# Approximate values from a learned model for real and hypothetical materials (not calculations)

ML-r2SCAN gives the (110) surface of BaAg2Ir16Pd5 (space group P4/mmm) a work function Φ of 4.35 eV.
ML-r2SCAN predicts that a (211) slab of Pd3Zn5 (space group P4/mmm, No. 123) has a work function Φ of 4.43 eV.